formula  space group  case  functional  remark  result
Ni₃Ge(110) (Pm-3m)/BaHI(001) (P4/nmm)  -  -  ML-r2SCAN+rVV10 with HSE06 band edges  this method failed a lab check  electron barrier height 1.35 eV
triclinic Cs₃Ra₃Zn₄Pd₂Br₂₁  No. 2  (102) surface plane, from the bulk band edges  ML-r2SCAN+rVV10  -  ionization energy 6.23 eV
glassy 79.5SiO₂-16.3P₂O₅-4.2Sc₂O₃ (mol%)  -  -  ML-r2SCAN with HSE06's shift  a learned potential made the glass; this method failed a lab check  estimated Tauc bandgap E_g 6.75 eV
orthorhombic KAgPuS₃  No. 63  -  ML-r2SCAN and HSE06  -  static dielectric constant ε_0 13.6